Approximate values from a learned model for real and hypothetical materials (not calculations).

At the ML-r2SCAN+rVV10 shifted to the HSE06 gap level, Mg7Sn2Sb2 (space group Fd-3m, No. 227) shows an ideal PCE at 0.5 μm absorber thickness (direct transitions only) of 10.7 %.
At the ML-DFT (r2SCAN) level, Ta8InOs2PdPt6 (space group Fm-3m, No. 225) shows an Im ε_inter at ħω = 1.5 eV of 27.6.
At the ML-hybrid DFT (HSE06) level, MnGeI4 (space group C2/m, No. 12) shows a predicted minimum direct band gap of 2.92 eV.
According to ML-r2SCAN+U+rVV10 shifted to the HSE06 gap, scandium(III) chloride (space group P31, No. 144) has a real refractive index (589 nm) of 1.89.